formula & functional & remark & work of separation [J/m²] \\
\hline
hexagonal PdTe(10-10) on hexagonal WC(10-10) & ML-r2SCAN+rVV10 & this method failed a lab check & 1.61 \\
bcc V(111) on orthorhombic MgB$_7$(001) & ML-r2SCAN+rVV10 & this method failed a lab check & 4.29 \\
C2/m CuAl(001) on Fd-3m MgRh2O4(110), fit 2 & ML-r2SCAN+rVV10 & this method failed a lab check & 3.98 \\
cubic LaRh$_2$(111) on cubic Si(111) & ML-r2SCAN+rVV10 & this method failed a lab check & 3.27 \\
orthorhombic SrCaGe(100) on tetragonal WO$_3$(001) & ML-r2SCAN+rVV10 & this method failed a lab check & 2.00 \\
P63/mmc Co(0001) on I41/amd Sn(110) & ML-r2SCAN+rVV10 & this method failed a lab check & 2.46 \\
Fm-3m BaF2(111) on P42/mbc PdSe(001) & ML-r2SCAN+rVV10 & this method failed a lab check & 0.46 \\
Fm-3m TiC(100) on P63/mmc YCuO2(11-20) & ML-r2SCAN+rVV10 & this method failed a lab check & 1.19 \\
hexagonal GaN(0001)A on L12 CuAu$_3$(100) & ML-r2SCAN+rVV10 & this method failed a lab check & 2.61 \\
orthorhombic YCuS$_2$(100) on orthorhombic SrZnO$_2$(001), fit 2 & ML-r2SCAN+rVV10 & this method failed a lab check & 1.32 \\
cubic CsAu(110) on SnSe(010) [Cmcm] & ML-r2SCAN+rVV10 & this method failed a lab check & 0.50 \\
monoclinic B$_4$C(010) on cubic SiGe(110) & ML-r2SCAN+rVV10 & this method failed a lab check & 3.35 \\
orthorhombic Sb$_2$Se$_3$(100) on orthorhombic YF$_3$(010) & ML-r2SCAN+rVV10 & this method failed a lab check & 0.24 \\
C2/m Ni3Sn4(001) on Im-3m Ir3Ge7(100) & ML-r2SCAN+rVV10 & this method failed a lab check & 2.07 \\
I41/a CaMoO4(001) on I4/mmm In(110) & ML-r2SCAN+rVV10 & this method failed a lab check & 0.48 \\
hexagonal Nb$_3$S$_4$(11-20) on orthorhombic BaAg$_2$(011) & ML-r2SCAN+rVV10 & this method failed a lab check & 1.25 \\
tetragonal Mo$_5$Si$_3$(100) on cubic Fe(100) & ML-r2SCAN+rVV10 & this method failed a lab check & 4.12 \\
hexagonal AlB$_2$(10-12) on rock-salt MgO(100) & ML-r2SCAN+rVV10 & this method failed a lab check & 1.09 \\
fcc Au(100) on cubic RuGe(100) & ML-r2SCAN+rVV10 & this method failed a lab check & 2.61 \\
tetragonal InGaAs$_2$(100) [zincblende (110)] on tetragonal PdS(101) & ML-r2SCAN+rVV10 & this method failed a lab check & 1.21 \\
tetragonal W$_5$Si$_3$(100) on rhombohedral KLuS$_2$(0001) & ML-r2SCAN+rVV10 & this method failed a lab check & 0.65 \\
I4/m Zr5Te4(100) on Imma SiB3(010) & ML-r2SCAN+rVV10 & this method failed a lab check & 1.34 \\
P6/mmm AlB2(10-12) on Fm-3m LiBr(110), fit 3 & ML-r2SCAN+rVV10 & this method failed a lab check & 0.44 \\
hexagonal MoS$_2$(0001) on cubic BAs(111)A, fit 3 & ML-r2SCAN+rVV10 & this method failed a lab check & 0.45 \\